Machine-learning estimates, not calculations

V_Cd-mediated Be_Cd diffusion in CdTe (cadmium telluride) (2- charge state) was studied in estimated DFT (r2SCAN), where its migration barrier equals 1.58 eV.
A vacancy of Si next to interstitial Cr in diamond cubic Si [Fd-3m] was studied in ML-estimated hybrid DFT (HSE06) (remark: shallow levels aren't counted), where its acceptor ionization energy (-1/0) equals 0.75 eV.